Surrogate-model predictions

formula & theory & remark & interfacial work of separation [J m-2] \\
\hline
K (111) (Im-3m)/TiW (111) (Fd-3m) [bcc (111)] interface & ML-estimated r²SCAN+rVV10 & - & 1.17 \\
Sr (10-10) (P6₃/mmc)/YSi (111) (Cmcm) interface & ML-estimated r²SCAN+rVV10 & - & 1.17 \\
LaZn (100) (Pm-3m)/Tc (10-10) (P6₃/mmc) interface & ML-estimated r²SCAN+rVV10 & - & 3.54 \\
P6/mmm HfB2(10-11) on Pm-3n Cr3Si(110) & ML-estimated r²SCAN+rVV10 & - & 4.95 \\
Re (0001)/Hf-terminated SrHfO₃ (101) & ML-estimated r²SCAN+rVV10 & this method failed a lab check: a work of adhesion's change between two substrates & 1.52 \\
RbNdO₂ (10-14) (R-3m)/Cu₂SnS₃ (010) (Cc) interface & ML-estimated r²SCAN+rVV10 & - & 1 \\
Hf₅Al₃N (10-10) (P6₃/mcm)/MgAu (110) (Pm-3m) interface & ML-estimated r²SCAN+rVV10 & - & 2.74 \\
Co₂MnGa (110) (Fm-3m)/FePt (001) (P4/mmm) interface & ML-estimated r²SCAN+rVV10 & - & 4.8 \\